1. VCo₂Ni₆Si₂ (Immm): ML-r²SCAN μ_0M_s 0.012 T
2. Sr3MgSn12 (P4/mmm): ML-r²SCAN wavelength at the reflectance minimum 512 nm